Machine-learning estimates, not calculations

{"formula": "Mo₃B₂(100) covered by CuSe₂(010)", "xc": "estimated r²SCAN+rVV10", "work of separation [J m⁻²]": 3.5}
{"formula": "NiB(010) covered by V₃Ge(100)", "xc": "estimated r²SCAN+rVV10", "work of separation [J m⁻²]": 4.1}
{"formula": "CdBr₂(0001) [4H polytype] covered by ScTe(10-10)", "xc": "estimated r²SCAN+rVV10", "remark": "this method failed a lab check: work of separation", "work of separation [J m⁻²]": 0.1}
{"formula": "Ni₂Si(001) covered by ThN(110)", "xc": "estimated r²SCAN+rVV10", "work of separation [J m⁻²]": 3.9}